Rough figures, taken from calculations and perturbed at random

* HfZrO4 in Pc, La on Zr's site next to Y on Zr's site, an ordered alloy: approximate HSE (remark: the host may rearrange around La_Zr–Y_Zr(+1); the host may rearrange around La_Zr(+1)) complex binding energy (energy released on pairing) for La(Zr)^{•} + Y(Zr)^{×} -> (La(Zr)-Y(Zr))^{•} 0.85 eV
* diamond (C), substitutional Al paired with substitutional As (Al(C)–As(C)): approximate HSE complex binding energy (energy released on pairing) for Al(C)^{•} + As(C)^{•} -> (Al(C)-As(C))^{••} 0.45 eV
* wurtzite GaN in P63mc, As on N's site next to interstitial F: approximate HSE (remark: the host may rearrange around As_N–F_i(+1); As_N–F_i can rearrange into a lower defect; F_i can rearrange into a lower defect) complex binding energy (energy released on pairing) for As(N)^{×} + F(i)^{•} -> (As(N)-F(i))^{•} 1.45 eV
* diamond cubic Si in Fd-3m, vacancy of Si next to a vacancy of Si: approximate HSE complex binding energy (energy released on pairing) for neutral pair from neutral constituents 2.61 eV
* B4 ZnO, Ag incorporated on the Zn sublattice paired with Na incorporated on the Zn sublattice (Ag(Zn)–Na(Zn)): approximate HSE (remark: a level of Na_Zn may be missing) complex binding energy (energy released on pairing) for Ag(Zn)^{×} + Na(Zn)′ -> (Ag(Zn)-Na(Zn))′ 0.06 eV
* zinc-blende InP in F-43m, Cd on In's site next to P on In's site: approximate HSE complex binding energy (energy released on pairing) for Cd(In)′ + P(In)^{••} -> (Cd(In)-P(In))^{•} 0.73 eV
* monoclinic HfO2 in P21/c, Sn on Hf's site next to Ti on Hf's site: approximate HSE complex binding energy (energy released on pairing) for Sn(Hf)^{×} + Ti(Hf)^{•} -> (Sn(Hf)-Ti(Hf))^{•} 0.27 eV
* bixbyite Sc2O3, Si incorporated on the Sc sublattice paired with an O monovacancy (Si(Sc)–V(O)): approximate HSE complex binding energy (energy released on pairing) for Fermi level at the host's own trapped hole's level 0.56 eV